Estimated by a model fitted to DFT

rutile TiO2 in P42/mnm, Ti occupying one O site paired with Sr occupying one Ti site at nearest-neighbour distance; estimated HSE06 (remark: shallow levels aren't counted); 0/-1 charge-state transition energy above the VBM: 2.95 eV
3C-SiC, Sb_Si-Cu_i pair; ML-estimated HSE06 (remark: shallow levels aren't counted); +2/0 level relative to the VBM: 1.67 eV
monoclinic Ga2O3, 1NN complex of substitutional Zn on the Ga site with interstitial O; ML-HSE06 (remark: shallow levels aren't counted); (+1/0) level measured from the valence band maximum: 0.8 eV
wurtzite GaN, complex of a silicon atom occupying a gallium site and a V_Ga vacancy; ML-estimated HSE06 (remark: shallow levels aren't counted); transition level above valence band (0/-1): 1.49 eV
alpha-quartz SiO2, complex formed by an interstitial vanadium atom and an interstitial Na atom; ML-predicted DFT-HSE06 (remark: shallow levels aren't counted); (+2/+1) CTL above the VBM: 4.18 eV
α-Al2O3, Be on Al's site next to Be on Al's site; ML-predicted HSE06 (remark: shallow levels aren't counted); transition level above valence band (0/-1): 1.63 eV
zinc-blende GaAs in F-43m, O_As-O_As complex; ML-predicted HSE06 (remark: shallow levels aren't counted); transition level above valence band (+2/0): 0.48 eV
beta-Si3N4 in P63/m, complex of C at a N site and a C_N substitution; surrogate HSE06 (remark: shallow levels aren't counted); transition level for +2/+1 relative to the VBM: 0.85 eV
cubic Y2O3 in Ia-3, Sc_Y-Se_O complex; ML-estimated HSE06 (remark: shallow levels aren't counted); E(-1/-2) − E_VBM: 5.62 eV
monoclinic HfO2 in P21/c, As_O-V_Hf pair; surrogate HSE06 (remark: shallow levels aren't counted); ε(-2/-3) above the valence band maximum: 3.33 eV
HfZrO4 in Pc, single Cd atom replacing Zr directly beside the Sc-on-Hf substitution, an ordered alloy; ML-predicted HSE06 (remark: shallow levels aren't counted); position of the +1/0 level above the VBM: 0.55 eV
InGaZnO4 in P2/m, Zn in place of one O atom beside an I_O substitution, an ordered alloy; ML-HSE06 (remark: shallow levels aren't counted); thermodynamic +5/+3 level above the valence band: 0.9 eV
molybdenite (MoS2) in P63/mmc, Se_S substitutional defect immediately neighbouring a single Si atom replacing S; surrogate HSE06 (remark: shallow levels aren't counted); transition level above valence band (-1/-2): 1.29 eV
sphalerite (ZnS), Ti_Zn-H_i complex; surrogate HSE06 (remark: shallow levels aren't counted); +2/+1 level relative to the VBM: 0.91 eV
SiGe, ordered as zinc blende (the real alloy is random), Cu interstitial directly beside the Pt-on-Ge substitution; ML-HSE06 (remark: shallow levels aren't counted); E(+1/0) − E_VBM: 0.35 eV
zinc-blende InP, Ge on In's site next to Se on P's site; ML-estimated HSE06 (remark: shallow levels aren't counted); transition level above valence band (+2/0): 1.28 eV
diamond-cubic Ge in Fd-3m, first-neighbour pair formed by Mn at a site normally held by Ge and the Sn_Ge substitutional defect; ML-predicted HSE06 (remark: shallow levels aren't counted); E(+1/0) − E_VBM: 0.15 eV
diamond, complex of substitutional Mg on the C sublattice and a Mn_i interstitial; ML-predicted HSE06 (remark: shallow levels aren't counted); (0/-1) level measured from the valence band maximum: 3.64 eV
zinc-blende GaP, 1NN complex of W substituting for Ga with H at an interstitial site; ML-estimated HSE06 (remark: shallow levels aren't counted); 0/-1 level relative to the VBM: 1.92 eV
BN in F-43m, Ga on the N sublattice in the first coordination shell of one Be atom in place of a host B atom; ML-HSE06 (remark: shallow levels aren't counted); location of ε(0/-1) above the valence band edge: 3.12 eV
fluorite CaF2, Ga_Ca-C_i pair; ML-predicted HSE06 (remark: shallow levels aren't counted); energy of the -1/-2 transition above the valence band top: 8.08 eV
wurtzite AlN in P63mc, Fe in place of one Al atom next to a V_N vacancy; estimated HSE06 (remark: shallow levels aren't counted); location of ε(0/-1) above the valence band edge: 4.22 eV
c-Si, nearest-neighbor pair of a Cr interstitial and a Cl atom at an interstitial site; surrogate HSE06 (remark: shallow levels aren't counted); +2/+1 level relative to the VBM: 0.28 eV
rutile GeO2, S at a site normally held by O and a vacant O site side by side; estimated HSE06 (remark: shallow levels aren't counted); (+4/+2) level measured from the valence band maximum: 0.33 eV
periclase (MgO), nearest-neighbor pair of Ga replacing a Mg atom and substitutional Br on the O sublattice; surrogate HSE06 (remark: shallow levels aren't counted); ε(0/-2) − E_V: 6.51 eV
ceria (CeO2) in Fm-3m, Mn on Ce's site next to interstitial Ni; ML-HSE06 (remark: shallow levels aren't counted); thermodynamic +1/0 level above the valence band: 2.1 eV
zinc-blende ZnSe in F-43m, single Al atom replacing Zn next to a single C atom replacing Se; ML-estimated HSE06 (remark: shallow levels aren't counted); transition level above valence band (0/-1): 0.58 eV
rhombohedral LaAlO3, K on Al's site next to Zn on La's site; ML-estimated HSE06 (remark: shallow levels aren't counted); location of ε(-2/-3) above the valence band edge: 1.92 eV
orthorhombic Si2N2O, Na_Si-H_i pair; ML-HSE06 (remark: shallow levels aren't counted); location of ε(+1/0) above the valence band edge: 0.61 eV
bixbyite In2O3 in Ia-3, Y_In-C_i pair; estimated HSE06 (remark: shallow levels aren't counted); thermodynamic charge transition level (+2/+1) from the valence band: 2.37 eV
monoclinic ZrO2 in P21/c, one Ba atom in place of a host Zr atom with P on the O sublattice as its nearest neighbour; estimated HSE06 (remark: shallow levels aren't counted); transition level above valence band (+3/+1): 2.76 eV
cubic GaSb, nearest-neighbor pair of Ti at a Ga site and Cl substituting for Sb; ML-HSE06 (remark: shallow levels aren't counted); location of ε(+3/+2) above the valence band edge: 0.02 eV